## Ba2Ca18Y4Bi3Au9 (F-43m)
ML-r²SCAN results
predicted energy gap: 0.00 eV